Compound	Space group	Case	Method	Result
Al2SbTe	P-3m1	(10-13) slab	ML-r2SCAN+rVV10	surface energy per unit area 0.6 J/m2
Nb7BS8	F-43m	-	ML-r2SCAN meta-GGA	modulus of elasticity in shear 66 GPa
MgCaSi2C3	P6_3/mmc	-	ML-r2SCAN meta-GGA	heat of formation -0.2 eV/atom
CrB/F-terminated diamond(110) interface	-	-	ML-r2SCAN meta-GGA	specific interface energy γi -1.7 J/m2